Estimated by a model fitted to DFT

Q: What does ML-r²SCAN+rVV10 give for cubic HfN (100)/rhombohedral RbHoSe2 (10-14) (remark: this method failed a lab check: work of separation)?
A: The ideal work of separation is 1.01 J m⁻².

Task: estimate the ML-r²SCAN+rVV10 result for CaCu5-type YCo5 (0001)/cubic GeTe (110) (remark: this method failed a lab check: work of separation).
Answer: ideal work of separation 2.31 J m⁻²

Task: estimate the ML-r²SCAN+rVV10 result for Fm-3m Cu(111) on Cmcm La3TaO7(110) (remark: this method failed a lab check: work of separation).
Answer: ideal work of separation 1.05 J m⁻²

Task: estimate the ML-r²SCAN+rVV10 result for cubic Ir (110)/bcc Cs (110).
Answer: ideal work of separation 1.38 J m⁻²

Task: estimate the ML-r²SCAN+rVV10 result for W(110) on Re-ended ReB2(0001) (rhenium diboride structure) (remark: this method has passed no lab check, and failed one on pairs that react).
Answer: ideal work of separation 6.91 J m⁻²

Q: What does ML-r²SCAN+rVV10 give for Pnma Ru2Si(010) on F-43m GaP(110) (remark: this method failed a lab check: work of separation)?
A: The ideal work of separation is 2.79 J m⁻².

Task: estimate the ML-r²SCAN+rVV10 result for rhombohedral AlF3 (11-20)/tetragonal BaTiO3 (100).
Answer: ideal work of separation 0.82 J m⁻²

Task: estimate the ML-r²SCAN+rVV10 result for cubic LaRu2 (100)/tetragonal ZnGeP2 (100) (remark: this method failed a lab check: work of separation).
Answer: ideal work of separation 3.01 J m⁻²

Q: What does ML-r²SCAN+rVV10 give for hexagonal WC (10-10)/cubic CdSe (100) (remark: this method failed a lab check: work of separation)?
A: The ideal work of separation is 1.2 J m⁻².

Q: What does ML-r²SCAN+rVV10 give for P4132 Ta3Al2C(100) on Pbcn Mo2C(111)?
A: The ideal work of separation is 5.04 J m⁻².

Task: estimate the ML-r²SCAN+rVV10 result for hexagonal LaGa2 (0001)/body-centered cubic V (110).
Answer: ideal work of separation 3.69 J m⁻²

Task: estimate the ML-r²SCAN+rVV10 result for C49 ZrSi2 (001)/chalcopyrite AgAlTe2 (110) (remark: this method failed a lab check: work of separation).
Answer: ideal work of separation 0.97 J m⁻²

Task: estimate the ML-r²SCAN+rVV10 result for chalcopyrite CaGeN2 (001)/B1 LiF (100).
Answer: ideal work of separation 0.63 J m⁻²

Q: What does ML-r²SCAN+rVV10 give for MAX-phase Zr2InN (0001)/orthorhombic Hf3AlN (001)?
A: The ideal work of separation is 3.6 J m⁻².

Q: What does ML-r²SCAN+rVV10 give for tetragonal WB (001)/body-centered cubic Na (100)?
A: The ideal work of separation is 1.38 J m⁻².

Task: estimate the ML-r²SCAN+rVV10 result for full-Heusler Co2FeSi (100)/tetragonal AlGaAs2 (112) [zincblende (110)] (remark: this method failed a lab check: work of separation).
Answer: ideal work of separation 2.18 J m⁻²